Neural-network predictions (not calculations)

ML-r2SCAN+rVV10 gives PdGeSe6 [P-1] a hole mass of 1.23 m_e.
ML-r2SCAN+U predicts that MnBPbF7 [P3m1] has a hole mass of 14.3 m_e.
ML-r2SCAN meta-GGA gives Sr4ZrTi3Si2O16 [R-3] a hole mass of 3.4 m_e.
ML-r2SCAN meta-GGA predicts that CsLiY2O4 [Cmcm] has a hole mass of 4.2 m_e.
ML-r2SCAN, averaged at 300 K, over all directions predicts that Sr2Sc3N3H4 [I4/mmm] has a mean hole mass of 0.72 mₑ.
ML-r2SCAN meta-GGA gives Mn7Al15CrFe4Si9 [C2/m] a hole mass of 1.62 m_e.
ML-r2SCAN meta-GGA gives BaCu3Zr4O12 [Im-3] a hole mass of 4.6 m_e.
ML-r2SCAN+U gives V3O5 [P-1] a hole mass of 3.6 m_e.